| formula | theory | remark | result |
|---|---|---|---|
| β-Ga1.75Al0.25O3–β-Ga1.5In0.5O3 heterointerface, (001) orientation, at the in-plane lattice constant of β-Al0.25Ga1.75O3 | an ML model of a dielectric-dependent hybrid with spin–orbit coupling | this method failed a lab check | CBO (β-In0.5Ga1.5O3 relative to β-Al0.25Ga1.75O3) -0.57 eV |
| K0.5Na0.5Nb0.5Sb0.5O3–Pb0.5Sr0.5TiO3 heterointerface, (001) orientation, at the in-plane lattice constant of Sr0.5Pb0.5TiO3 | an ML model of a dielectric-dependent hybrid with spin–orbit coupling | this method failed a lab check | CBO (Sr0.5Pb0.5TiO3 relative to K0.5Na0.5Nb0.5Sb0.5O3) -0.80 eV |
| Ba0.5Sr0.5Ti0.5Ge0.5O3/PbZr0.25Ti0.75O3 on SrTiO3(001) | an ML model of a dielectric-dependent hybrid with spin–orbit coupling | this method failed a lab check | CBO (PbZr0.25Ti0.75O3 relative to Ba0.5Sr0.5Ti0.5Ge0.5O3) -1.15 eV |
| PbHfO3/Ba0.5Sr0.5ZrO3 on SrTiO3(001) | an ML model of a dielectric-dependent hybrid with spin–orbit coupling | this method failed a lab check | CBO (Ba0.5Sr0.5ZrO3 relative to PbHfO3) 1.17 eV |
| SrHfO3–La0.5Y0.5Al0.75Ga0.25O3 heterointerface, (001) orientation, at the in-plane lattice constant of PbSnO3 | an ML model of a dielectric-dependent hybrid with spin–orbit coupling | this method failed a lab check | CBO (La0.5Y0.5Al0.75Ga0.25O3 relative to SrHfO3) 0.41 eV |
| Bi0.5La0.5InO3–SrSnO3 heterointerface, (001) orientation, at the in-plane lattice constant of KTa0.75Nb0.25O3 | an ML model of a dielectric-dependent hybrid with spin–orbit coupling | this method failed a lab check | CBO (SrSnO3 relative to La0.5Bi0.5InO3) -1.02 eV |
| PbHfO3/BaTiO3 on LaAl0.25Sc0.75O3(001) | an ML model of a dielectric-dependent hybrid with spin–orbit coupling | this method failed a lab check | CBO (BaTiO3 relative to PbHfO3) -0.56 eV |
| β-Al0.5In0.25Ga1.25O3/β-Al1.5In0.5O3 on β-Al0.25Ga1.75O3(010) | an ML model of a dielectric-dependent hybrid with spin–orbit coupling | this method failed a lab check | CBO (β-Al1.5In0.5O3 relative to β-Al0.5In0.25Ga1.25O3) 0.57 eV |
| Pb0.5Ba0.5TiO3–Na0.5K0.5TaO3 heterointerface, (001) orientation, at the in-plane lattice constant of PbSn0.75Ti0.25O3 | an ML model of a dielectric-dependent hybrid with spin–orbit coupling | this method failed a lab check | CBO (K0.5Na0.5TaO3 relative to Ba0.5Pb0.5TiO3) 0.36 eV |
| β-Al1.25In0.25Ga0.5O3/β-Al1.25In0.5Ga0.25O3 on β-Ga2O3(010) | an ML model of a dielectric-dependent hybrid with spin–orbit coupling | this method failed a lab check | CBO (β-Al1.25In0.5Ga0.25O3 relative to β-Al1.25In0.25Ga0.5O3) -0.35 eV |
| PbZrO3–LaScO3 heterointerface, (001) orientation, at the in-plane lattice constant of Ba0.5Pb0.5Zr0.5Ti0.5O3 | an ML model of a dielectric-dependent hybrid with spin–orbit coupling | this method failed a lab check | CBO (LaScO3 relative to PbZrO3) 1.97 eV |
| β-Al0.25In0.5Ga1.25O3–β-Ga0.75Al1.25O3 heterointerface, (010) orientation, at the in-plane lattice constant of β-Al0.5Ga1.5O3 | an ML model of a dielectric-dependent hybrid with spin–orbit coupling | this method failed a lab check | CBO (β-Al1.25Ga0.75O3 relative to β-Al0.25In0.5Ga1.25O3) 1.70 eV |
| YScO3/NaSbO3 on LaYO3(001) | an ML model of a dielectric-dependent hybrid with spin–orbit coupling | this method failed a lab check | CBO (NaSbO3 relative to YScO3) -4.01 eV |
| Ca0.5Pb0.5Zr0.25Hf0.75O3/Sr0.5Pb0.5SnO3 on CaHf0.5Sn0.5O3(001) | an ML model of a dielectric-dependent hybrid with spin–orbit coupling | this method failed a lab check | CBO (Sr0.5Pb0.5SnO3 relative to Ca0.5Pb0.5Zr0.25Hf0.75O3) -1.62 eV |
| β-In0.25Al0.75GaO3–β-Al0.5In0.25Ga1.25O3 heterointerface, (010) orientation, at the in-plane lattice constant of β-Ga2O3 | an ML model of a dielectric-dependent hybrid with spin–orbit coupling | this method failed a lab check | CBO (β-Al0.5In0.25Ga1.25O3 relative to β-Al0.75In0.25GaO3) -0.29 eV |
| β-AlGaO3–β-Al0.25In0.5Ga1.25O3 heterointerface, (001) orientation, at the in-plane lattice constant of β-Al0.75In0.25GaO3 | an ML model of a dielectric-dependent hybrid with spin–orbit coupling | this method failed a lab check | CBO (β-Al0.25In0.5Ga1.25O3 relative to β-AlGaO3) -1.08 eV |
| Ca0.5Sr0.5HfO3–Sr0.5Ba0.5TiO3 heterointerface, (001) orientation, at the in-plane lattice constant of SrHf0.25Ti0.75O3 | an ML model of a dielectric-dependent hybrid with spin–orbit coupling | this method failed a lab check | CBO (Ba0.5Sr0.5TiO3 relative to Sr0.5Ca0.5HfO3) -2.43 eV |
| KTaO3/Ca0.5Pb0.5Sn0.75Ge0.25O3 on SrSnO3(001) | an ML model of a dielectric-dependent hybrid with spin–orbit coupling | this method failed a lab check | CBO (Ca0.5Pb0.5Sn0.75Ge0.25O3 relative to KTaO3) -0.11 eV |
| SrSnO3–SrZrO3 heterointerface, (001) orientation, at the in-plane lattice constant of AgNbO3 | an ML model of a dielectric-dependent hybrid with spin–orbit coupling | this method failed a lab check | CBO (SrZrO3 relative to SrSnO3) 1.59 eV |
| Ca0.5Sr0.5TiO3–LaAlO3 heterointerface, (001) orientation, at the in-plane lattice constant of Ba0.5Pb0.5SnO3 | an ML model of a dielectric-dependent hybrid with spin–orbit coupling | this method failed a lab check | CBO (LaAlO3 relative to Sr0.5Ca0.5TiO3) 1.49 eV |
| Pb0.5Sr0.5ZrO3–NaTaO3 heterointerface, (001) orientation, at the in-plane lattice constant of LaScO3 | an ML model of a dielectric-dependent hybrid with spin–orbit coupling | this method failed a lab check | CBO (NaTaO3 relative to Sr0.5Pb0.5ZrO3) -1.13 eV |
| Pb0.5Sr0.5HfO3–LaY0.5Al0.5O3 heterointerface, (001) orientation, at the in-plane lattice constant of KNbO3 | an ML model of a dielectric-dependent hybrid with spin–orbit coupling | this method failed a lab check | CBO (LaAl0.5Y0.5O3 relative to Sr0.5Pb0.5HfO3) 2.17 eV |
| Ag0.5Na0.5NbO3–SrSn0.5Zr0.5O3 heterointerface, (001) orientation, at the in-plane lattice constant of SrTiO3 | an ML model of a dielectric-dependent hybrid with spin–orbit coupling | this method failed a lab check | CBO (SrZr0.5Sn0.5O3 relative to Na0.5Ag0.5NbO3) 3.08 eV |
| NaNbO3–SrTi0.5Sn0.5O3 heterointerface, (001) orientation, at the in-plane lattice constant of K0.5Ag0.5NbO3 | an ML model of a dielectric-dependent hybrid with spin–orbit coupling | this method failed a lab check | CBO (SrSn0.5Ti0.5O3 relative to NaNbO3) 1.65 eV |
| Y0.5Bi0.5InO3/PbTiO3 on PbHf0.75Ti0.25O3(001) | an ML model of a dielectric-dependent hybrid with spin–orbit coupling | this method failed a lab check | CBO (PbTiO3 relative to Y0.5Bi0.5InO3) -1.54 eV |
| BiGaO3–KNb0.25Ta0.75O3 heterointerface, (001) orientation, at the in-plane lattice constant of SrZrO3 | an ML model of a dielectric-dependent hybrid with spin–orbit coupling | this method failed a lab check | CBO (KTa0.75Nb0.25O3 relative to BiGaO3) -0.14 eV |
| Pb0.5Ca0.5HfO3–CaZrO3 heterointerface, (001) orientation, at the in-plane lattice constant of SrGeO3 | an ML model of a dielectric-dependent hybrid with spin–orbit coupling | this method failed a lab check | CBO (CaZrO3 relative to Ca0.5Pb0.5HfO3) 0.40 eV |
| BiYO3–PbHf0.25Zr0.75O3 heterointerface, (001) orientation, at the in-plane lattice constant of Sr0.5Pb0.5ZrO3 | an ML model of a dielectric-dependent hybrid with spin–orbit coupling | this method failed a lab check | CBO (PbZr0.75Hf0.25O3 relative to BiYO3) -0.40 eV |
| Sr0.5Ba0.5ZrO3–KTaO3 heterointerface, (001) orientation, at the in-plane lattice constant of KNbO3 | an ML model of a dielectric-dependent hybrid with spin–orbit coupling | this method failed a lab check | CBO (KTaO3 relative to Ba0.5Sr0.5ZrO3) -1.58 eV |
| β-Al0.5In0.25Ga1.25O3–β-Ga0.75Al1.25O3 heterointerface, (001) orientation, at the in-plane lattice constant of β-Ga2O3 | an ML model of a dielectric-dependent hybrid with spin–orbit coupling | this method failed a lab check | CBO (β-Al1.25Ga0.75O3 relative to β-Al0.5In0.25Ga1.25O3) 0.90 eV |
| La0.5Y0.5Al0.75In0.25O3–Pb0.5Sr0.5TiO3 heterointerface, (001) orientation, at the in-plane lattice constant of BaSnO3 | an ML model of a dielectric-dependent hybrid with spin–orbit coupling | this method failed a lab check | CBO (Sr0.5Pb0.5TiO3 relative to La0.5Y0.5Al0.75In0.25O3) -2.64 eV |
| LaGaO3–BaTiO3 heterointerface, (001) orientation, at the in-plane lattice constant of KTaO3 | an ML model of a dielectric-dependent hybrid with spin–orbit coupling | this method failed a lab check | CBO (BaTiO3 relative to LaGaO3) -2.05 eV |